The (210) facet of KTl₂CrF₆ in Fm3̄m (from the bulk band edges) was studied in ML-HSE06, where its ionization energy equals 6.5 eV.
Within ML-HSE06, the (110) facet of K₂NaNi₃O₆ in P1̄ (from the bulk band edges) is found to have an ionization energy of 4.4 eV.
Within ML-r2SCAN+rVV10, the (131) surface of NiPSe3 in C2/m (from the bulk band edges) is found to have an ionization energy of 5.7 eV.
Within ML-HSE06, the (0001) surface of KNaTcBr6 in P-31c (from the bulk band edges) is found to have an ionization energy of 7.1 eV.